Approximate values from a learned model for materials that may not exist (not calculations):

## Ti6BiTe2 (P-62m)
ML-r²SCAN results
ρλ: 28 ×10⁻¹⁶ Ω m²

## monoclinic Ga7Cd6Al3Te18 (Cc, #9)
ML-r2SCAN+rVV10 and r2SCAN results
hole Fröhlich parameter αh: 0.7

## Rb2AgF3Cl (Amm2)
ML-r2SCAN+rVV10 shifted to the HSE06 gap results
estimated E_onset − Eg: 0.12 eV

## tetragonal Zn2FeMn3 (P4/mmm, #123)
ML-r²SCAN results
MFA critical temperature Tc: 1042 K

## monoclinic NbTi7Y2Te16 (P21, #4)
ML-r²SCAN results
reflectance at the dip: 33 %

## tetragonal CaMg3Te4 (P4/m, #83)
ML-HSE06 results
estimated min. direct gap: 2.9 eV

## hexagonal AlTc3Pt2W (P6/mmm, #191)
ML-r²SCAN results
total magnetic moment per atom: 0.00 Bohr magnetons per atom

## BiMnTe2Br (C2/m)
ML-r2SCAN shifted to the HSE06 gap results
estimated E_onset − Eg: 0.34 eV

## Ir3Si (101) [I4/mcm] on a WSe2 (0001) [P63/mmc] substrate
ML-r2SCAN+rVV10 results
closest atomic contact across the interface: 2.5 Å

## cubic CdPbRb2F6 (Fm-3m, #225)
ML-r2SCAN + spin-orbit coupling results
CB spin splitting: 0 meV

## tetragonal Ga3Pt4YCa2 (P-4m2, #115)
ML-r²SCAN results
characteristic Debye temperature Θ: 214 K

## tetragonal FeNiCu14O16 (P4/mmm, #123)
ML-r2SCAN+U shifted to the HSE06 gap results
index of refraction n for 589 nm light: 2.8

## orthorhombic Sn4Pt4Sc3 (Immm, #71)
ML-r²SCAN results
interband part of Im ε(ω) at a photon energy of 0.5 eV: 34

## monoclinic CaCl2O6 (P21, #4)
ML-r²SCAN results
maximum energy harvesting figure of merit: 0.4 GPa

## monoclinic C8H4N2 (P21/c, #14)
ML-r2SCANh results
total magnetic moment per atom: 0.00 Bohr magnetons per atom

## VCo4Sr5 (P4/mmm)
ML-r²SCAN results
ZPE: 23 meV per atom